Estimates, from a fitted model

Columns: ML-estimated formation enthalpy [eV/atom]; ML-estimated Young's modulus [gigapascals]; ML-estimated melting point [K]
Co2S3 | -0.53, 151, 1317
SrSe2O5 | -1.66, 43.4, 938
BaIn2Te4 | -0.89, 33.8, 1159
KSrMnBr5 | -1.89, 20.1, 841
Ni2Pd | -0.03, 185, 1625
CeCaS3 | -2.26, 72, 1650
Co2NiSi | -0.37, 209, 1505
Sm6Fe2WO15 | -3.17, 166, 2028
EuH4K | -0.50, 33.5, 821
Mg2ZnO3 | -2.67, 252, 2187
Rb2TiF6 | -3.44, 35.7, 849
BiO | -1.03, 76, 1064
ClO3 | -0.12, 16.2, 220
Zn0.28Cd0.72O | -1.44, 110, 1575
Na2PtF6 | -2.27, 43.3, 835
NiTl2 | 0.07, 59, 760
HfBr2.63Cl0.6 (P63/mcm) | -1.64, 23.9, 831
Rb3Li(WO4)2 | -2.35, 30.7, 1083
Eu2Zr3Te14Ga4 | -0.94, 44.1, 1180
Mo1.29Pt2.71 | -0.28, 366, 2118
LuO2 | -3.35, 210, 2381
Nb0.07Ta0.93C0.964 | -0.74, 512, 3974
Al0.99C0.01ZnO2.968 | -2.62, 250, 1769
ZnTe2O5 (Pbcn) | -1.30, 67, 995